BaBi (space group P63/mmc) | ML-r2SCAN+rVV10 | bulk modulus K: 28.9 GPa
BaIn(RuO₄)₂ (space group I4/mmm) | ML-DFT (r2SCAN) | bulk modulus K: 107 GPa
Ca₁₀La₃Al₂Zn₃Au₂ (space group Amm2) | ML-DFT (r2SCAN) | bulk modulus K: 33.4 GPa
In₂CuAl₂ (space group R-3m) | ML-DFT (r2SCAN) | bulk modulus K: 71 GPa